Learned estimates of DFT results for possibly hypothetical materials (not simulated directly):

ML-r2SCAN gives TbFeGe2 (P21/m) a plasma energy of 2.73 eV.
ML-r2SCAN gives Zr₆₅B₁₈Fe₁₇ glass (remark: a learned potential made the glass) a formation energy E_f of -0.06 eV atom⁻¹.
ML-r2SCAN predicts that a stack with a mixed oxide of tin (75%) and neodymium (25%) between amorphous SiO₂ and amorphous HfO₂ (remark: a learned potential made the glass; this method failed a lab check; the HfO2 is largely crystalline) has a Vth change of -0.168 V.
ML-r2SCAN gives Ni₇₂Ta₂₈ glass (remark: a learned potential made the glass) a mass per unit volume of 12.31 g/cm^3.
ML-r2SCAN+rVV10 predicts that two-layer TaMoS₄ (remark: this method failed a lab check) has a work of separation of 0.376 J m⁻².
ML-r2SCAN+rVV10 with HSE06 band edges predicts that MoSi2-type OsAl₂(001) covered by SiO₂(001) (I4̄2d), fit 2 has a valence band offset ΔEv (positive if lower in the substrate) of -4.82 eV.
ML-r2SCAN gives a neutral vacant copper site in K₂Cu₂ThTe₄ (C2/m) (Cu-rich conditions) a defect formation enthalpy ΔHf of 0.29 eV.
ML-r2SCAN+rVV10 with HSE06 band edges predicts that cubic BaZrO₃(110) covered by tetragonal CuAlSe₂(110) has a valence band offset ΔEv (positive if lower in the substrate) of 2.81 eV.
ML-r2SCAN predicts that a Co₃Ag/ZrO₂ stack (remark: a learned potential made the glass) has a rigid work of separation of 0.81 J m⁻².
ML-r2SCAN with HSE06's shift predicts that amorphous Si₀.₄₉La₀.₃₂Zr₀.₁₉O₀.₉₃₉N₀.₆₀₁ (remark: a learned potential made the glass; this method failed a lab check) has a predicted optical band gap (Tauc) of 3.85 eV.
ML-r2SCAN gives the (100) surface of LuSiBO5 (P21/c) an ionisation energy of 7.28 eV.
ML-HSE06 with spin–orbit coupling predicts that AlP/In0.8125Ga0.1875P on GaAs0.6875Sb0.3125(001) (remark: this method failed a lab check) has a valence band offset ΔEv (positive if lower in the second layer) of -0.28 eV.